Rough figures, taken from calculations and perturbed at random

Within approximate HSE06, Mg on Hf's site next to Ta on Hf's site in HfO2 [Pca21] (remark: some electrons of Mg_Hf–Ta_Hf(-6) may be the host's own; Mg_Hf–Ta_Hf(-6) may not be converged; some electrons of Ta_Hf(-4) may be the host's own) is found to have a binding energy of the complex (Mg(Hf)′′ + Ta(Hf)′′′′ → (Mg(Hf)–Ta(Hf))′′′′′′, positive means attraction) of -1.01 eV. As on Si's site next to As on Si's site in 4H-SiC [P63mc] was studied in approximate HSE06 (remark: a level of As_Si–As_Si(0) may be missing), where its binding energy of the complex (Fermi level at the conduction band minimum, positive means attraction) equals -0.3 eV.